| Crystal | Functional | Remark | eWF [eV] |
|---|---|---|---|
| Co₃Nb in contact with a-SiO₂ | ML-r²SCAN | a learned potential made the glass; this method failed a lab check | 4.14 |
| Ga₃Ru in contact with a-Al₂O₃ | ML-r²SCAN | a learned potential made the glass; this method failed a lab check | 3.81 |
| Ga3Pt on amorphous Al2O3 | ML-r²SCAN | a learned potential made the glass; this method failed a lab check | 3.91 |
| crystalline ReVN₂ in contact with a-HfSiO₄ | ML-r²SCAN | a learned potential made the glass; this method failed a lab check | 4.35 |
| largely disordered ZnTa in contact with a-HfSiO₄ | ML-r²SCAN | a learned potential made the glass; this method failed a lab check | 4.06 |
| CdLa in contact with a-ZrO₂ | ML-r²SCAN | a learned potential made the glass; this method failed a lab check | 3.58 |
| crystalline Os₃Ru in contact with a-HfO₂, with 7 O/nm² at the interface | ML-r²SCAN | a learned potential made the glass; this method failed a lab check | 5.58 |
| crystalline Sc in contact with a-ZrO₂, with 7 O/nm² at the interface | ML-r²SCAN | a learned potential made the glass; this method failed a lab check | 3.43 |
| AgPt on amorphous Al2O3 | ML-r²SCAN | a learned potential made the glass; this method failed a lab check | 4.44 |
| crystalline Cr₃Hf in contact with a-ZrO₂ | ML-r²SCAN | a learned potential made the glass; this method failed a lab check | 3.66 |
| Ir₃Mo in contact with a-SiO₂ | ML-r²SCAN | a learned potential made the glass; this method failed a lab check | 4.67 |
| Mo₃Lu in contact with a-Al₂O₃, with 2 O/nm² at the interface | ML-r²SCAN | a learned potential made the glass; this method failed a lab check | 3.67 |
| Tl3Ni on amorphous Al2O3 | ML-r²SCAN | a learned potential made the glass; this method failed a lab check | 3.79 |
| Mo₃Ag in contact with a-Al₂O₃ | ML-r²SCAN | a learned potential made the glass; this method failed a lab check | 3.99 |
| Ti₃Pt in contact with a-HfSiO₄ | ML-r²SCAN | a learned potential made the glass; this method failed a lab check | 3.97 |
| GaSb in contact with a-Al₂O₃ | ML-r²SCAN | a learned potential made the glass; this method failed a lab check | 4.08 |
| RuY in contact with a-SiO₂ | ML-r²SCAN | a learned potential made the glass; this method failed a lab check | 3.20 |
| Mg₃Fe in contact with a-ZrO₂ | ML-r²SCAN | a learned potential made the glass; this method failed a lab check | 3.50 |
| Ni₃Bi in contact with a-Al₂O₃ | ML-r²SCAN | a learned potential made the glass; this method failed a lab check | 4.22 |
| Ba3Fe on amorphous HfO2 | ML-r²SCAN | a learned potential made the glass; this method failed a lab check | 3.25 |
| Al3Y on amorphous HfO2 | ML-r²SCAN | a learned potential made the glass; this method failed a lab check | 3.42 |
| crystalline Nb3YC4 on amorphous ZrO2 | ML-r²SCAN | a learned potential made the glass; this method failed a lab check | 3.84 |
| crystalline CuRh in contact with a-ZrO₂, with 4.5 O/nm² at the interface | ML-r²SCAN | a learned potential made the glass; this method failed a lab check | 5.44 |
| Mg₃Nb in contact with a-ZrO₂, with 7 O/nm² at the interface | ML-r²SCAN | a learned potential made the glass; this method failed a lab check | 3.50 |
| SbPd in contact with a-Al₂O₃ | ML-r²SCAN | a learned potential made the glass; this method failed a lab check | 4.76 |
| crystalline Hf3Al on amorphous ZrO2 | ML-r²SCAN | a learned potential made the glass; this method failed a lab check | 3.60 |
| crystalline W₃ZrN₄ in contact with a-Al₂O₃, with 2 O/nm² at the interface | ML-r²SCAN | a learned potential made the glass; this method failed a lab check | 5.27 |
| Ru3Os on amorphous HfO2 with 2 O/nm² between them | ML-r²SCAN | a learned potential made the glass; this method failed a lab check | 4.63 |
| Ru3Os on amorphous ZrO2 with 2 O/nm² between them | ML-r²SCAN | a learned potential made the glass; this method failed a lab check | 4.65 |
| PdZn in contact with a-HfO₂ | ML-r²SCAN | a learned potential made the glass; this method failed a lab check | 4.11 |
| Ru₃Tl in contact with a-HfO₂ | ML-r²SCAN | a learned potential made the glass; this method failed a lab check | 4.17 |
| crystalline Ti₃ScN₄ in contact with a-Al₂O₃, with 7 O/nm² at the interface | ML-r²SCAN | a learned potential made the glass; this method failed a lab check | 5.46 |